ML estimates for materials that may not exist.

formula	symmetry	functional	resistivity–mean free path product (ρλ) [×10⁻¹⁶ Ω m²]
intermetallic HfNi2Mg	P63/mmc, no. 194	ML-DFT-r2SCAN	11
Co8HfMo4Nb3Sc2	P4/nmm, no. 129	ML-DFT-r2SCAN	18
intermetallic NaAl3	P63/mmc, no. 194	ML-DFT-r2SCAN	12
intermetallic Fe12CuNiPt10	P2/m, no. 10	ML-DFT-r2SCAN	12
Sr2Y2Sn2S	I4/mmm	ML-DFT-r2SCAN	99
intermetallic Ba2SrMn	Immm, no. 71	ML-r²SCAN+rVV10	53
palladium vanadium selenide PdV3Se6	R-3, no. 148	ML-DFT-r2SCAN	40
CN2Zn5	P1, no. 1	ML-DFT-r2SCAN	54
NdMg2Zn3SiPt5	P-4m2	ML-DFT-r2SCAN	16
intermetallic Nb6Mn5Fe	Immm, no. 71	ML-DFT-r2SCAN	16
intermetallic Ca9In2Ga	P4/mmm, no. 123	ML-DFT-r2SCAN	29
ScIrGa5	P4/mmm	ML-DFT-r2SCAN	15
barium calcium oxide Ba8CaO2	I4/mmm, no. 139	ML-r²SCAN+rVV10	64
intermetallic Y15Al6Fe4Ni4	R3, no. 146	ML-DFT-r2SCAN	51
AgGdNi2Rh2Y10	R3m, no. 160	ML-DFT-r2SCAN	38
vanadium ruthenium silicide V3Ru4Si	Im-3m, no. 229	ML-DFT-r2SCAN	12
intermetallic Hf3CoAu2	Cmmm, no. 65	ML-DFT-r2SCAN	15
Mg4O	Pm-3m	ML-r²SCAN+rVV10	15
holmium nickel silicide HoNiSi2	Cmcm, no. 63	ML-DFT-r2SCAN	15
BaCCo10	Pmmm	ML-DFT-r2SCAN	18
intermetallic Mg5GaZn	C2/c, no. 15	ML-DFT-r2SCAN	14
strontium gold silicide Sr2AuSi2	C2/m, no. 12	ML-DFT-r2SCAN	33
platinum selenide Pt3Se4	Fd-3m, no. 227	ML-DFT-r2SCAN	39
intermetallic ScZrPd6	I4mm, no. 107	ML-DFT-r2SCAN	21